Please note that all values here are machine-learned estimates of the indicated method's results, not actual calculations or measurements. Some random noise has been added.

System: Ba_In–Na_In in bixbyite indium sesquioxide (Ia-3); functional: surrogate HSE06; binding energy E_b (energy cost of separating the pair) for neutral defects: 0.2 eV.
The entry for the B_Hf–In_Hf complex in orthorhombic HfO2 (Pca21, no. 29) records the surrogate HSE06 Eb (neutral defects, positive means attraction) as 0.4 eV.
This section concerns the B_i–v_Sn complex in tetragonal SnO, whose binding energy for neutral defects (isolated defects minus complex) in surrogate HSE06 is about 3.4 eV.
In surrogate HSE06, the E_b (> 0 is attractive) for neutral pair from neutral constituents associated with a vacancy of Ga next to F on As's site in CuAu-I ordered InGaAs2 (P-4m2, an ordered alloy) is about 2.38 eV.
This section concerns a vacancy of Se next to interstitial Sc in zinc-blende ZnSe (F-43m), whose binding energy (positive if they attract) (between neutral defects) in surrogate HSE06 is 2.1 eV.
This section concerns a defect pair of a missing Te atom and Sr at the Cd position in zinc-blende cadmium telluride, whose pair binding energy (positive if bound) for neutral pair from neutral constituents in surrogate HSE06 is 0.7 eV.
Modelling Bi on As's site next to interstitial Pt in CuAu-I ordered InGaAs2 (P-4m2, an ordered alloy) with surrogate HSE06, one finds that the pair binding energy (neutral pair from neutral constituents, positive means attraction) is 0.07 eV.
